Machine-learning estimates for real and hypothetical materials (not calculations).

At the ML-r²SCAN+rVV10 level, ZrF<sub>2</sub>Se (P-3m1) (temperature: 300) shows a mean lattice thermal conductivity with one isotope of each element at 300 K by the Boltzmann equation in r2SCAN of 8 W/(m K).